Rough figures, taken from calculations and perturbed at random.

What does approximate HSE06 hybrid DFT give for the pair binding energy for EF at the VBM (positive means attraction) of the complex formed by a Te atom occupying a Sb lattice site and a Ga-on-Sb antisite defect (Te(Sb)–Ga(Sb)) in cubic gallium antimonide (remark: Ga_Sb(0) may not be converged)? 0.1 eV.
We report the approximate r2SCAN meta-GGA barrier to migration along the (0 0 1) plane for vanadium migration by the interstitial mechanism in InGaAs2 (P-4m2, ordered zinc-blende, charge +2, unpaired electrons: 3) as 1.42 eV.
Approximate r2SCAN meta-GGA predicts the interface segregation energy with respect to a bulk-like site in Si0.5Ge0.5 for Zn in place of Ge or Si at the interface of Si0.5Ge0.5 on Ge(001) (0.78×10¹⁴ per cm²) (remark: the alloy is an ordered stand-in) to be about -0.32 eV.
We consider the complex formed by a La monovacancy and an Al atom occupying a La lattice site (V(La)–Al(La)) in hexagonal lanthanum oxide (P-3m1, #164) (remark: the host may rearrange around Al_La–v_La(0); the host may rearrange around Al_La–v_La(-1); Al_La–v_La can rearrange into a lower defect), for which the approximate HSE06 hybrid DFT charge-state transition level (0/-1) under the CBM is about 4.77 eV.
The charge-state transition level (0/-1) referenced to the VBM obtained with approximate HSE06 hybrid DFT for the complex formed by a P-on-In antisite defect and a Mg atom occupying an In lattice site (P(In)–Mg(In)) in zinc-blende indium phosphide (F-43m, #216) is about 1.57 eV.
Estimated conduction band discontinuity ΔEc (positive if higher in β-AlGaO3) for the interface of β-Al0.75In0.25GaO3 with β-AlGaO3 on a (−201) β-Al0.75In0.25GaO3 substrate (approximate dielectric-dependent hybrid with spin–orbit coupling): 0.2 eV.
In the case of As substituting for Si on the film side of the interface between Si and amorphous Ti0.50Si0.50 (sample 1, site 8, coordinated by 7 Ti and 1 Si), the electron SBH shift from approximate r2SCAN (VASP, relaxed, k points: 4) is 0.01 eV.
Estimated segregation energy normalised per defect for a Σ5(310) grain boundary in Mo with O for its roomy atom, in a 2-fold cell (approximate r2SCAN (Ansatz, on a learned potential's structure, mesh ang: 32)): -1.43 eV.
Q: What is the approximate r2SCAN meta-GGA interface segregation energy with respect to a bulk-like site in Si0.5Ge0.5 for substitutional B on Ge or Si sites at the Si0.5Ge0.5/Ge(001) interface (areal density 1.55 × 10¹⁴ cm⁻²) (remark: the alloy is an ordered stand-in)? A: about -0.09 eV.
The approximate HSE06 hybrid DFT value of the pair binding energy for (F(O)-Y(Zr)) (q = 0) formed from F(O) (q = +1) + Y(Zr) (q = -1) (positive means attraction) for the complex formed by an Y atom occupying a Zr lattice site and a F atom occupying an O lattice site (Y(Zr)–F(O)) in zirconium silicate (I4_1/amd, #141) is about 0.72 eV.
Question: For the complex formed by H at an interstitial site and a N atom occupying an O lattice site (H(i)–N(O)) in periclase (magnesium oxide), what is the charge-state transition level (+1/0) under the CBM in approximate HSE06 hybrid DFT? Answer: about 6.16 eV.
Based on approximate r2SCAN (VASP, relaxed), the electron SBH shift for In for Si in plane 2 (site 4, with 4 Si as neighbours) at a contact of amorphous Mo0.33Si0.67 on Si, sample 2 is estimated at about 0.1 eV.
For the pair binding energy for EF at the CBM (positive means attraction) for Al on Si's site next to Te on Si's site in diamond cubic Si (Fd-3m), the approximate HSE06 hybrid DFT value is about 0.66 eV.
